Estimated by a model fitted to DFT

crystal	functional	remark	W_sep [J m⁻²]
cubic GeTe(100) with a Cu6Sn5(110) overlayer	surrogate r²SCAN+rVV10	this method failed a lab check: work of separation	1.08
Pt5Se4(001) with a PrCd(100) overlayer	surrogate r²SCAN+rVV10	-	2.97
Y3GaO6(110) with a Mg2Si(110) overlayer	surrogate r²SCAN+rVV10	-	0.93
Pm-3m Pd3Sn(100) on P4/mmm TiAlN2(001) [rock salt (100)]	surrogate r²SCAN+rVV10	-	3.29
RbCaF3(110) with a La2Zr2O7(110) overlayer	surrogate r²SCAN+rVV10	-	0.83
NbSe2(0001) with a LaRu2(111) overlayer	surrogate r²SCAN+rVV10	-	2.09
P63/mmc BaNiO3(11-20) on P213 OsSi(100)	surrogate r²SCAN+rVV10	-	2.09
ferroelectric orthorhombic ZrO2(100) with a CrSb(0001) overlayer	surrogate r²SCAN+rVV10	this method failed a lab check: work of separation	1.56
BaB2Se6(001) with a LuMg(100) overlayer	surrogate r²SCAN+rVV10	this method failed a lab check: work of separation	4.12
P6/mmm YB2(11-20) on C2/m AlNbO4(20-1)	surrogate r²SCAN+rVV10	this method failed a lab check: work of separation	2
KMnF3(100) with a Cu2ZnSnSe4(001) overlayer	surrogate r²SCAN+rVV10	-	0.88
NdCd(110) with a TiH2(112) overlayer	surrogate r²SCAN+rVV10	-	1.99
Nb2O5(100) with an AlGaN2(100) [wurtzite (11-20)] overlayer	surrogate r²SCAN+rVV10	-	2.6
MgPd(111) with a PdSb2(111) overlayer	surrogate r²SCAN+rVV10	-	2.97
TaN(10-11) [P-6m2] with a Co2FeAl(110) overlayer	surrogate r²SCAN+rVV10	-	4.2
ScVO4(110) with a BaMoO4(101) overlayer	surrogate r²SCAN+rVV10	-	0.61